Approximate values from a learned model:

ML-r²SCAN+rVV10 run on Cs3RbBr4 (space group R3c), (10-11) surface finished: surface energy per unit area = 0.23 J m⁻²
ML-r²SCAN run on KLiCoH4 (space group P63) finished: electron effective mass = 1.67 m_0
ML-r²SCAN run on W3Cd deposited on a-ZrO2 (remark: a learned potential made the glass) finished: W_sep (unrelaxed) = 1.36 J m⁻²
ML-r²SCAN+rVV10 run on 1L-GeS in contact with Td-MoTe2 finished: W_ad (unrelaxed) = 0.31 J m⁻²
ML-r²SCAN run on amorphous As89Si8Ge3 oxide (remark: a learned potential made the glass) finished: static relative permittivity = 8.1
ML-r²SCAN+rVV10 run on Ac3LaTh8Nb4O32 (space group P2) finished: bulk modulus = 155 GPa
ML-r²SCAN+U+rVV10 run on spinel MnRh2O4 (remark: without LO-TO splitting) finished: highest-frequency Γ mode without LO–TO splitting = 618 cm⁻¹
ML-r²SCAN and HSE06 run on Rb2Cu3F8 (space group C2/m) finished: static dielectric constant ε_0 = 5.33